Rough figures, taken from calculations and perturbed at random

approximate HSE06 predicts that a Hf atom occupying an In site paired with N replacing an O atom in bixbyite In2O3 has a pair binding energy for a Fermi level at mid-gap of -0.15 eV.
approximate HSE06 gives substitutional lanthanum on the zirconium sublattice next to nitrogen in place of one oxygen atom in baddeleyite (ZrO2) (remark: the host may rearrange around La_Zr–N_O(+6); La_Zr–N_O(+6) may not be converged; the host may rearrange around La_Zr(+1)) a binding energy of the +6 complex of 1.14 eV.
approximate HSE06 predicts that one Mg atom in place of a host Si atom immediately neighbouring Si on the C sublattice in 4H-SiC has a complex binding energy with E_F at mid-gap of 0.51 eV.
approximate HSE06 gives one Li atom in an interstitial position as a nearest neighbour of N occupying one As site in zinc-blende GaAs (space group F-43m) a neutral complex dissociation energy of -0.12 eV.
approximate HSE06 gives a Mn atom occupying a Ga site paired with a V_Ga vacancy in wurtzite GaN (space group P63mc) a transition level above valence band (-1/-2) of 1.86 eV.
approximate HSE06 gives W replacing a Hf atom beside La replacing a Zr atom in Hf0.5Zr0.5O2 in hafnia's polar orthorhombic form, with Hf and Zr in alternate (001) planes a binding energy (positive if they attract) (between neutral defects) of 3.26 eV.
approximate HSE06 predicts that Be on In's site next to Zn on In's site in zinc-blende InP (space group F-43m) (remark: the host may rearrange around Be_In–Zn_In(0)) has a pair binding energy (Be_In(-1) + Zn_In(-1) + 2 h⁺ → Be_In–Zn_In(0)) of 0.08 eV.
approximate r2SCAN predicts that Ag on interstitial sites, q = +1 in Si (diamond-cubic) has a hopping barrier for long-range diffusion (in all three dimensions) of 0.31 eV.
approximate HSE06 predicts that a complex of the W_Mo substitutional defect and the Mo monovacancy at nearest-neighbour separation in bulk 2H-MoS2 (remark: W_Mo–v_Mo(-3) may not be converged) has a transition level above valence band (-2/-3) of 0.83 eV.
approximate r2SCAN predicts that Sn_i with charge +4 in TiO2 (rutile) has a migration enthalpy (along [1 0 0]) of 1.79 eV.
approximate r2SCAN predicts that interstitial lanthanum diffusion in ZrSiO4 (space group I41/amd) (zircon-type, charge +3) (remark: In r2SCAN a form with the displaced host atom further from the guest, or the host further rearranged, lies up to 0.2 eV below the lowest compact form) has a migration barrier (along [0 0 1]) of 1.89 eV.
approximate HSE06 predicts that the N_O substitutional defect and the Y vacancy on neighbouring sites in bixbyite Y2O3 (remark: N_O–v_Y(-4) may not be converged) has a defect-pair binding energy for N_O(-1) + v_Y(-3) → N_O–v_Y(-4) of -1.98 eV.